{"formula": "B4 Ba2 Te13", "sg": "P2₁/c", "case": "Hᵢ, under the most favorable growth conditions for the defect", "xc": "ML-r2SCAN with HSE06 band edges", "remark": "further charges may be stable", "energy of defect formation with the Fermi level at the gap centre [eV]": 1.2}